Estimates for ideal, clean interfaces

{"compound": "Ni₃Ge(111) (Pm3̄m) grown on Cu₃Al(100) (Pmmn)", "method": "ML-estimated r²SCAN+rVV10", "separation work [J/m^2]": 3.93}
{"compound": "NaNO₃(101̄1) (R3̄c) grown on GaN(112̄0) (P6₃mc)", "method": "ML-estimated r²SCAN+rVV10", "separation work [J/m^2]": 0.57}
{"compound": "Cmce Ga(100) on Fm-3m Li2Te(111)", "method": "ML-estimated r²SCAN+rVV10", "remark": "this method failed a lab check: work of separation", "separation work [J/m^2]": 0.52}
{"compound": "Pt(001) bonded to W-terminated WC(0001)", "method": "ML-estimated r²SCAN+rVV10", "remark": "this method has passed no lab check, and failed one on pairs that react", "ideal work of separation (W_sep) [J/m^2]": 6.02}